# Output of a DFT surrogate

Task: estimate the ML-DFT (r2SCAN) result for Mn2Al6Co4Si3 [P-1].
Answer: R_min at the reflectivity dip 40.8 %

Q: What does ML-DFT (r2SCAN) give for Zr3NbSiRu2C2 [C2/m]?
A: The R_min at the reflectivity dip is 48.0 %.